Approximate values from a learned model for materials that may not exist (not calculations):

With ML-r²SCAN, we obtain for Rb6Ag3O2 (space group P321) a resistivity ρ at 300 K of 60 uOhm cm.